A fitted model's guesses for possibly hypothetical materials (not calculations):

ML-r²SCAN run on cubic OSi₆₄ [P4̄3m] finished: B_0 = 96 GPa